Surrogate-model predictions

{"formula": "AlAs", "sg": "F-43m", "case": "S migration by the interstitial mechanism, zinc-blende, charge 0", "xc": "ML-estimated DFT (r2SCAN)", "migration barrier [eV]": 1.11}
{"formula": "zinc-blende InP", "case": "diffusion of P-site C via P vacancies, q=0", "xc": "ML-DFT (r2SCAN)", "migration barrier [eV]": 2.22}
{"formula": "4H-SiC", "case": "interstitial N diffusion, q=+2", "xc": "ML-estimated hybrid DFT (HSE06)", "migration barrier [eV]": 2.27}
{"formula": "Si", "sg": "Fd-3m", "case": "Ag migration by the interstitial mechanism, diamond-cubic, charge 0", "xc": "ML-hybrid DFT (HSE06)", "migration barrier [eV]": 0.4}
{"formula": "θ-Al₂O₃", "case": "interstitial Ag diffusion, q=0", "xc": "ML-DFT (r2SCAN)", "migration barrier [eV]": 0.17}
{"formula": "zircon-type HfSiO₄", "case": "interstitial Ta diffusion, q=+3", "xc": "ML-estimated DFT (r2SCAN)", "migration barrier [eV]": 0.63}
{"formula": "zinc-blende ZnTe", "case": "interstitial Fe diffusion, q=+3", "xc": "surrogate hybrid DFT (HSE06)", "migration barrier [eV]": 0.76}
{"formula": "zinc-blende ZnSe", "case": "interstitial S diffusion, q=0", "xc": "ML-predicted DFT (r2SCAN)", "migration barrier [eV]": 0.63}